A fitted model's guesses for possibly hypothetical materials (not simulated directly)

Compound	Symmetry	Method	Remark	Result
amorphous Si75Hf16Al4Cu5 oxynitride with 28% N	-	ML-r²SCAN+rVV10	a learned potential made the glass	formation energy -2.43 eV per atom
Cs4Se2SO2	Fm-3m	ML-r²SCAN+U	-	compression modulus 16.2 GPa
ZrPd3/InGaP2(110) interface	-	ML-r²SCAN with HSE06 band edges	this method failed a lab check	electron injection barrier 0.82 eV
Ba3Bi2F12	P1	ML-r2SCAN	-	hole mass 9.8 m_e
CuNi3H8O8	P-1	ML-r²SCAN+U+rVV10	without LO-TO splitting	highest phonon wavenumber at q = 0 (without LO–TO splitting) 3664 cm-1
ScPd2Al5	Immm	ML-r2SCAN	-	enthalpy of formation -0.65 eV per atom
antifluorite-type Li2O(110)/Pb(111) interface	-	ML-r²SCAN+rVV10 with HSE06 band edges	-	electron injection barrier 3.69 eV
CaAg(111) (Cmcm)/BAs(110) (F-43m) contact	-	ML-r²SCAN+rVV10 with HSE06 band edges	this method failed a lab check	electron injection barrier 1.40 eV